Estimates, from a fitted model

yeah Bi0.93Y0.07FeO3 has an ML-estimated energy gap of 2.74 electron volts
"AsTaSeO7","ML-estimated highest phonon frequency","31.0 THz"
The ML-estimated in-plane lattice constant of NaTlTiH6O6 (No. 159) has a value of 7.8 Å.
Property summary for TaNbRh2O8 (No. 136): ML-estimated incompressibility, 190 GPa.